# Approximate values from a learned model for possibly hypothetical materials

crystal; symmetry; theory; conduction band spin-splitting energy [meV]
Li2KSbF6; R3; ML-r2SCAN + SOC; 15
Na6TaVS8; P-4m2, no. 115; ML-r2SCAN + SOC; 0
C16H16N2OTe; P-1, no. 2; ML-r2SCAN + SOC; 0
LaTa5O12; R-3m, no. 166; ML-r2SCAN + SOC; 0